ML-HSE predicts that the (121) face of C₄H₆CdN₈ (#88) (from the bulk band edges) has an ionization energy of 7.78 eV.
ML-HSE06 with spin–orbit coupling gives the AlGaP (31.25% Al)/Al₀.₁₈₇₅Ga₀.₈₁₂₅As₀.₁₈₇₅P₀.₈₁₂₅ heterojunction (substrate: GaAs(001)) (remark: this method failed a lab check) an electron barrier from the first layer into the second of 0.11 eV.
ML-HSE06 on a learned potential's paths predicts that W migration by the interstitial mechanism in ZnHfWO6 (R3) (charge: 2, path: the easiest) has a migration barrier of 1.80 eV.
ML-r²SCAN with hybrid band edges gives a-Al₀.₆Si₀.₄O₀.₃₈P₀.₈₈/GaSb (remark: a learned potential made the glass; this method failed a lab check) an electron barrier of 1.45 eV.
ML-r²SCAN with HSE06's shift gives amorphous Ge31Te30S39 (remark: a learned potential made the glass; this method failed a lab check) an estimated Tauc gap of 0.95 eV.
ML-r²SCAN+rVV10 with HSE06 band edges gives single-layer BiOI/Ag (110) (remark: this method failed a lab check) an electron barrier of -0.61 eV.
ML-r²SCAN gives largely disordered Ru3Pb on amorphous Al2O3 (remark: a learned potential made the glass; this method failed a lab check) an effective work function of 4.47 eV.
ML-r²SCAN gives La₈Sr₂Si₅CO₂₆ (#1) (at 300 K) an isotopically pure lattice thermal conductivity of 1.53 W/(m K).
an ML model of the study of a defect (r²SCAN, against HSE06's band edges) gives an interstitial H atom (Hᵢ) in magnesium dimolybdate (#14) (remark: further charges may be stable) a defect's formation energy in mid-gap, under the growth that favours it of 0.35 eV.
ML-r²SCAN gives Zr₂MgSe₂ (#127) a plasma frequency of 1.82 eV.
ML-r²SCAN+rVV10 gives monolayer TiS3 on TiC(100) a unrelaxed work of separation of 0.50 J/m².
ML-r²SCAN predicts that Rh₂MgCa (#123) has a plasma frequency of 6.06 eV.
ML-r²SCAN predicts that amorphous As40Sb24S27Se9 (remark: a learned potential made the glass) has a static dielectric constant of 18.4.
an ML model of a dielectric-dependent hybrid with spin–orbit coupling predicts that the AgTaO₃/SrZr₀.₂₅Sn₀.₇₅O₃ heterojunction (substrate: SrTiO₃(001)) (remark: this method failed a lab check) has a hole barrier from the first layer into the second of 1.29 eV.
ML-r²SCAN predicts that the (114) surface of LaAlO3 (I4/mcm) has a surface energy of 1.63 J/m2.
ML-r²SCAN+U+rVV10 predicts that InNiRbCl₆ (#149) has a hole mass of 8.7 m_e.
ML-r²SCAN gives HfZr2Ta8N12 (P4/mmm) a bulk modulus of 322 GPa.
ML-r²SCAN predicts that SbPt on amorphous HfO2 (remark: a learned potential made the glass) has a unrelaxed work of separation of 0.24 J/m².
ML-r²SCAN gives SnIn₄Se₄ (#205) an estimated band gap of 1.32 eV.
ML-r²SCAN with HSE06 band edges gives Sb incorporated on the Sn sublattice (SbSn) in Sn₃Ba₄O₁₀ (#139) (remark: further charges may be stable) a transition level above valence band (+1/0) of 3.11 eV.
ML-r²SCAN+U predicts that the (102) surface of Au4MoO5 (I-4) has a surface energy of 0.30 J/m2.
ML-r²SCAN+rVV10 with HSE06 band edges gives Fm-3m NdSe(100) on Fm-3m LiI(100) (remark: this method failed a lab check; 4f levels left out) an electron barrier of 1.25 eV.
ML-r²SCAN gives LiTaN2 (R-3m) (at 300 K) an isotopically pure lattice thermal conductivity of 7.8 W/(m K).
ML-HSE gives a neutral O vacancy (VO) in Ag₄Fe₂CdHf₇As₆O₃₅ (#15) (O-rich) a defect formation energy of 2.04 eV.